Surrogate-model predictions

| Crystal | Space group | System | Functional | E_B (neutral) [eV] |
|---|---|---|---|---|
| bixbyite In2O3 | Ia-3 | N substituting for O paired with Si at an O site | ML-HSE06 | 2.29 |